Surrogate-model predictions

Task: estimate the ML-predicted r2SCAN+rVV10 result for the monoclinic Ta$_2$O$_5$ (100)/rhombohedral NaBiO$_3$ (0001) interface.
Answer: W$_{sep}$ 0.4 J m⁻²

Task: estimate the ML-predicted r2SCAN+rVV10 result for R-3m Ti8C5(0001) on I4/mcm CoSn2(110).
Answer: W$_{sep}$ 3.5 J m⁻²